{"formula": "tetragonal Th3Si4Ge2Ir6", "sg": "P4/mmm", "xc": "ML-r2SCAN", "predicted bandgap [eV]": 0.00}
{"formula": "amorphous Ge10Sb27Se63", "xc": "ML-r²SCAN with HSE06's shift", "remark": "a learned potential made the glass; this method failed a lab check", "predicted Tauc band gap [eV]": 1.56}
{"formula": "tetragonal Y4TiNb4Al2Ga3", "sg": "P4mm", "case": "(111) face", "xc": "ML-r2SCAN", "vacuum work function [eV]": 3.63}
{"formula": "zircon-type YPO4 (100) covered by Ru (0001)", "xc": "ML-r²SCAN+rVV10", "remark": "this method failed a lab check", "interface separation energy [J/m^2]": 0.96}
{"formula": "2L Sc", "xc": "ML-r²SCAN+rVV10", "remark": "this method failed a lab check", "separation energy per unit area [J/m^2]": 0.357}
{"formula": "triclinic Ba2Co2Si2N", "sg": "P-1", "xc": "ML-r2SCAN", "predicted bandgap [eV]": 0.00}
{"formula": "tetragonal Al5Si6SnBi2Os8", "sg": "I-4m2", "xc": "ML-r2SCAN", "plasma frequency [eV]": 2.47}
{"formula": "monoclinic copper cobalt oxide (Cu3Co9O16)", "sg": "Cm", "xc": "ML-r²SCAN+rVV10", "remark": "without LO-TO splitting", "maximum zone-center phonon frequency (no LO-TO splitting) [cm^-1]": 701}